Estimates, from a fitted model

# ML-estimated volume per atom [Å³]; ML-estimated energy of formation [eV/at.]
ThFeAs: 19.7 -0.91
Rb2Am6PtO11: 15.8 -2.98
Sr2TbUO6: 15.4 -3.56
KUBO5: 14.9 -2.93
Ac2W6Cl4O13: 15.9 -2.32
ThC4Mo: 12.8 -0.23
Na6U2S2O15: 13.8 -2.43
Th0.69La0.31P: 25 -1.71
NaThCuS3: 22 -1.60
UGe2Pt2: 18.2 -0.72
Pu2Te4Br2S11 [P-1, no. 2]: 27 -0.60
Np3Co4Sn13: 21 -0.29
NpBrO: 21 -2.92
NiTh2S4: 21 -1.89
USi2Ir3: 15.8 -0.79
UMo3O10: 14.6 -2.37
U6Cd23: 23 -0.08
Li3NpCO6: 11.4 -2.48
UVS: 17.5 -1.04
ThSi2.6Ge0.4: 19.0 -0.48
Rb2UIr3S6: 23 -1.02
ThPdMg: 23 -0.63
UTeBa1.6Sr0.4O8: 16.1 -2.78
Li2U2Mo3O16: 15.1 -2.48